Learned estimates of DFT results for real and hypothetical materials (not simulated directly):

- Zn₃Co₄Ni₆ (space group I4̄3d): ML-r²SCAN maximum atomic magnetic moment μ_max 1.95 μ_B
- Cs₄KNa₃S₄ (space group C2): ML-r2SCAN+rVV10 hole density-of-states effective mass 4.2 mₑ
- NiBeS₂ (space group P3m1): ML-r²SCAN phonon free energy F_ph(100 K) 55.3 meV atom⁻¹
- Mg8Ga3Ir2PtAu2 (space group P-3m1): ML-r²SCAN cohesion energy calculated with SO coupling 3.47 eV/atom
- K₂NaCaCl₅ (space group P2₁/m): ML-r2SCAN+rVV10 shifted to the HSE06 gap ideal solar conversion efficiency of a 0.5 micron thick PV cell without phonon-assisted absorption 0.0 %
- Ba₁₀(PO₄)₆Se (space group P3̄): ML-r²SCAN phonon zero-point energy E_ZP 72.6 meV atom⁻¹
- Pb2MnBiO6 (space group P21/c), at 300 K: ML-r2SCAN+U percentage of κ_lat carried by phonon coherences 38.3
- Zn₃Te₂Se (space group P3m1): ML-r2SCAN+rVV10 and r2SCAN effective e_33 along the optimum direction 0.06 C m⁻²
- amorphous ZrO₂-doped La₂O₃ (21.4 mol% ZrO₂): ML-r2SCAN+rVV10 (remark: a learned potential made the glass) mean cationic coordination number ⟨CN⟩ 6.37
- V₅C₃Ga (space group P6₃/mcm): ML-r²SCAN phonon free energy F_ph(600 K) -31 meV atom⁻¹
- BaLu₈CoSe₂O₁₆ (space group P6̄2m): ML-r2SCAN and HSE06 largest shear component of the piezoelectric strain tensor 6.2 pC/N
- Cr₂TeC (space group P6₃/mmc): ML-PBEsol DOS at E_F 0.67 per eV per atom